ML-r2SCAN+rVV10 predicts that CsAuBrCl2 (space group I4/mmm) has a mh* of 0.177 m_e.
ML-r²SCAN gives Na2Ga2Se3O (space group C2) a mh* of 0.94 m_e.
ML-r²SCAN predicts that CoCr5S8 (space group I-4m2) has a mh* of 2.27 m_e.
ML-r2SCAN+U predicts that Tb3V2Fe7P2O22 (space group C2/c) has a mh* of 20.6 m_e.
ML-r2SCAN+U predicts that CsCoCrF6 (space group C2/m) has a mh* of 21.9 m_e.
ML-r²SCAN predicts that Ba2Hf7O16 (space group R-3) has a mh* of 3.5 m_e.
ML-r2SCAN+rVV10 gives Sr3Te2Se (space group P-3m1) a mh* of 0.68 m_e.
ML-r2SCAN+rVV10 predicts that Zn3Sb2As2O6F6 (space group Fmm2) has a mh* of 3.09 m_e.
ML-r²SCAN predicts that RbAsF6 (space group R-3) has a mh* of 26.0 m_e.
ML-r2SCAN+U+rVV10 gives InTiVF6 (space group C2/c) a mh* of 17.0 m_e.
ML-r²SCAN predicts that La4AlV4O15 (space group R3) has a mh* of 5.5 m_e.
ML-r²SCAN predicts that Rb3Sc(AlO3)2 (space group P-3m1) has a mh* of 2.08 m_e.
ML-r²SCAN predicts that KSn2(TaO4)3 (space group Cc) has a mh* of 4.6 m_e.
ML-r2SCAN+rVV10 predicts that CsBiSb (space group Fmmm) has a mh* of 0.64 m_e.
ML-r²SCAN predicts that HgTi2O6 (space group C2/m) has a mh* of 1.45 m_e.
ML-r2SCAN+rVV10 gives NaHgBr3 (space group C2/m) a mh* of 2.16 m_e.
ML-HSE06 with spin-orbit coupling where it matters, averaged at 300 K, over all directions gives ordered Ga0.75Sc0.25N (space group Cm) an average effective mass of holes with the HSE06 hybrid functional of 1.92 m_e.
ML-r2SCAN+rVV10 predicts that Tl4Ga2Te2Mo4O21 (space group P21/m) has a mh* of 5.9 m_e.
ML-r²SCAN predicts that AgCrO4 (space group C2/m) has a mh* of 3.24 m_e.
ML-r2SCAN+rVV10 predicts that BiCuW2O8 (space group C2/m) has a mh* of 6.2 m_e.
ML-r2SCAN+U predicts that AgCuCoF6 (space group Cc) has a mh* of 8.1 m_e.
ML-r2SCAN+rVV10 gives YCl3·6H2O (space group P2/c) a mh* of 6.3 m_e.
ML-r²SCAN gives Sn2OBrF (space group Cmme) a mh* of 0.98 m_e.
ML-r2SCAN+U+rVV10 predicts that CuFeI2Cl2 (space group C2) has a mh* of 3.4 m_e.
ML-r²SCAN predicts that AlSnPO6 (space group P63/mmc) has a mh* of 2.06 m_e.
ML-r²SCAN gives ordered Sr2Mg0.5Zn0.5WO6 (space group Fm-3m) a mh* of 1.72 m_e.
ML-HSE06 with spin-orbit coupling where it matters, averaged at 300 K, over all directions gives Be3TeS2 (space group C2/m) an average effective mass of holes with the HSE06 hybrid functional of 0.56 m_e.
ML-r2SCAN+rVV10 gives Cs2LaNpSiSe5 (space group P21) a mh* of 3.00 m_e.
ML-r2SCAN+U gives LaVNpO6 (space group P312) a mh* of 9.0 m_e.
ML-r²SCAN predicts that SrLaON (space group P-1) has a mh* of 1.75 m_e.
ML-r2SCAN+rVV10 gives CH3NH3AsO2·H2O (space group P21) a mh* of 3.05 m_e.
ML-r2SCAN+U gives Cr2Sb2O11 (space group R-3m) a mh* of 4.8 m_e.